{"formula": "lithium rhenium oxide LiReO3", "sg": "Im-3", "xc": "ML-DFT-r2SCAN", "remark": "without LO-TO splitting", "maximum zone-center phonon frequency (no LO-TO splitting) [1/cm]": 746}
{"formula": "niobium vanadium lead carbide Nb7VPb4C4", "sg": "Cmcm", "xc": "ML-DFT-r2SCAN", "remark": "without LO-TO splitting", "maximum zone-center phonon frequency (no LO-TO splitting) [1/cm]": 718}
{"formula": "zirconium scandium aluminum oxide Zr6Sc3AlO18", "sg": "P-1", "xc": "ML-r2SCAN+rVV10", "remark": "without LO-TO splitting", "maximum zone-center phonon frequency (no LO-TO splitting) [1/cm]": 762}
{"formula": "Mg2Ge", "sg": "Fm-3m", "xc": "ML-r2SCANh", "remark": "without LO-TO splitting", "maximum zone-center phonon frequency (no LO-TO splitting) [1/cm]": 253}
{"formula": "Na4Li4Cr3MoO16", "sg": "P213", "xc": "ML-DFT-r2SCAN", "remark": "without LO-TO splitting", "maximum zone-center phonon frequency (no LO-TO splitting) [1/cm]": 998}
{"formula": "intermetallic CaCu4Al8", "sg": "I4/mmm", "xc": "ML-DFT-r2SCAN", "remark": "without LO-TO splitting", "maximum zone-center phonon frequency (no LO-TO splitting) [1/cm]": 384}
{"formula": "BaNpO2(NO3)", "sg": "Aem2", "xc": "ML-r2SCANh", "remark": "without LO-TO splitting", "maximum zone-center phonon frequency (no LO-TO splitting) [1/cm]": 1437}
{"formula": "LaZnO3", "sg": "Ama2", "xc": "ML-DFT-r2SCAN", "remark": "without LO-TO splitting", "maximum zone-center phonon frequency (no LO-TO splitting) [1/cm]": 688}
{"formula": "intermetallic TiWFe4Al2", "sg": "I41/amd", "xc": "ML-DFT-r2SCAN", "remark": "without LO-TO splitting", "maximum zone-center phonon frequency (no LO-TO splitting) [1/cm]": 416}
{"formula": "palladium indium sulfide Pd5InS", "sg": "Cmc21", "xc": "ML-DFT-r2SCAN", "remark": "without LO-TO splitting", "maximum zone-center phonon frequency (no LO-TO splitting) [1/cm]": 302}
{"formula": "Ba2MgHf2O7", "sg": "P-1", "xc": "ML-DFT-r2SCAN", "remark": "without LO-TO splitting", "maximum zone-center phonon frequency (no LO-TO splitting) [1/cm]": 755}
{"formula": "cesium strontium neptunium oxide Cs3Sr2NpO6", "sg": "C2/m", "xc": "ML-PBE0", "remark": "without LO-TO splitting", "maximum zone-center phonon frequency (no LO-TO splitting) [1/cm]": 538}
{"formula": "scandium gallium aluminum oxide ScGaAl2O6", "sg": "P21/m", "xc": "ML-DFT-r2SCAN", "remark": "without LO-TO splitting", "maximum zone-center phonon frequency (no LO-TO splitting) [1/cm]": 800}
{"formula": "ordered Mg0.5Cd0.5TiO3", "sg": "R3", "xc": "ML-DFT-r2SCAN", "remark": "without LO-TO splitting", "maximum zone-center phonon frequency (no LO-TO splitting) [1/cm]": 723}
{"formula": "zinc cobalt selenide Zn3CoSe4", "sg": "I-42m", "xc": "ML-r2SCAN0", "remark": "without LO-TO splitting", "maximum zone-center phonon frequency (no LO-TO splitting) [1/cm]": 236}
{"formula": "Cs4GeO4", "sg": "P-1", "xc": "ML-r2SCANh", "remark": "without LO-TO splitting", "maximum zone-center phonon frequency (no LO-TO splitting) [1/cm]": 697}
{"formula": "CdSbCl7", "sg": "P-1", "xc": "ML-r2SCAN+rVV10", "remark": "without LO-TO splitting", "maximum zone-center phonon frequency (no LO-TO splitting) [1/cm]": 357}
{"formula": "CsSbWO6", "sg": "Ima2", "xc": "ML-DFT-r2SCAN", "remark": "without LO-TO splitting", "maximum zone-center phonon frequency (no LO-TO splitting) [1/cm]": 925}
{"formula": "Na3CaB5O10", "sg": "P-1", "xc": "ML-r2SCANh", "remark": "without LO-TO splitting", "maximum zone-center phonon frequency (no LO-TO splitting) [1/cm]": 1553}
{"formula": "lutetium copper tin oxide Lu9CuSn2O15", "sg": "P63/mcm", "xc": "ML-DFT-r2SCAN", "remark": "without LO-TO splitting", "maximum zone-center phonon frequency (no LO-TO splitting) [1/cm]": 695}
{"formula": "TlHS", "sg": "P63/mmc", "xc": "ML-DFT-r2SCAN", "remark": "without LO-TO splitting", "maximum zone-center phonon frequency (no LO-TO splitting) [1/cm]": 2447}
{"formula": "indium hafnium sulfide InHf3S6", "sg": "P-31m", "xc": "ML-DFT-r2SCAN", "remark": "without LO-TO splitting", "maximum zone-center phonon frequency (no LO-TO splitting) [1/cm]": 341}
{"formula": "beryllium boride BeB2", "sg": "P63mc", "xc": "ML-DFT-r2SCAN", "remark": "without LO-TO splitting", "maximum zone-center phonon frequency (no LO-TO splitting) [1/cm]": 1119}
{"formula": "Li4Al20O31", "sg": "P1", "xc": "ML-DFT-r2SCAN", "remark": "without LO-TO splitting", "maximum zone-center phonon frequency (no LO-TO splitting) [1/cm]": 914}